* interface between AgMg(110) and ZrO$_2$(001) (tetragonal zirconia structure): ML-r2SCAN+rVV10 equilibrium interfacial distance d$_0$ 1.84 Å
* interface between Co(0001) and HfO$_2$(−111) (baddeleyite structure): ML-r2SCAN+rVV10 equilibrium interfacial distance d$_0$ 1.49 Å
* interface between Cu(111) and In$_2$O$_3$(0001) (corundum structure): ML-r2SCAN+rVV10 equilibrium interfacial distance d$_0$ 1.98 Å
* interface between Ga(010) and GaPO$_4$(01−12) (berlinite type): ML-r2SCAN+rVV10 equilibrium interfacial distance d$_0$ 1.58 Å
* interface between Fe(110) and Ga$_2$O$_3$(11−20) (corundum structure): ML-r2SCAN+rVV10 equilibrium interfacial distance d$_0$ 1.39 Å
* interface between TiAl(101) and Ti-terminated Ti$_3$AlC$_2$(0001) (312 MAX type): ML-r2SCAN+rVV10 equilibrium interfacial distance d$_0$ 2.50 Å
* Cu(001) on Hf-ended HfB2(0001) (aluminium diboride structure): ML-r2SCAN+rVV10 equilibrium interfacial distance d$_0$ 2.24 Å
* Al(111) on Sn-ended CaSnO3(010) (orthorhombic perovskite structure): ML-r2SCAN+rVV10 equilibrium interfacial distance d$_0$ 1.60 Å
* interface between Ni(111) and B-terminated ScB$_2$(11−21) (aluminium diboride type): ML-r2SCAN+rVV10 equilibrium interfacial distance d$_0$ 1.37 Å
* interface between Co(0001) and NiGe(210) (MnP type): ML-r2SCAN+rVV10 equilibrium interfacial distance d$_0$ 1.75 Å
* Sn(100) on Ti2N(101) (anti-rutile structure): ML-r2SCAN+rVV10 equilibrium interfacial distance d$_0$ 1.91 Å
* interface between Sr(111) and SiO$_2$(101) (α-cristobalite structure): ML-r2SCAN+rVV10 equilibrium interfacial distance d$_0$ 2.37 Å